{"formula": "Sr₅GaSn₄", "sg": "P4/mmm, tetragonal", "xc": "ML-r2SCAN", "estimated band-gap energy (incl. SOC) [eV]": 0.00}
{"formula": "Ca₃MgCd₂S₆", "sg": "Pmma, orthorhombic", "xc": "ML-r2SCAN shifted to the HSE06 gap", "n (E ∥ c, λ = 589 nm)": 2.40}
{"formula": "CdCr₃S₄", "sg": "Pmn2₁, orthorhombic", "xc": "ML-r2SCAN", "energy separation to the next valence band of the same spin [eV]": 0.006}
{"formula": "Bi(SeO₃)Cl", "sg": "Pbca, orthorhombic", "xc": "ML-HSE06", "estimated band-gap energy (incl. SOC) [eV]": 4.09}